Calculated results with some random noise added

When a single Ga atom replacing Al adjacent to Si on the Al sublattice in wurtzite AlN is calculated with approximate HSE06, the +1/-1 thermodynamic level (from VBM) is 5.51 eV.